* NbRh3–InGaP2(001) interface: ML-r2SCAN with HSE06 band edges (remark: this method failed a lab check) electron barrier 0.79 eV
* amorphous Ge26Sb34S36Te4: ML-r2SCAN+rVV10 (remark: a learned potential made the glass) formation energy -0.07 eV/atom
* V2GeO5 [Fddd, #70]: ML-r2SCAN+U electron effective mass 10.7 electron masses
* Mg7Si5Ge13O42 [P1]: ML-r2SCAN meta-GGA hole mass 11.8 m_e